Machine-learning estimates, not calculations

compound, symmetry, case, functional, "E_bind (neutral pair from neutral constituents, energy released on pairing) [eV]"
hafnium oxide, "Pca21, no. 29", hydrogen interstitial next to the copper interstitial, surrogate HSE06, 3.14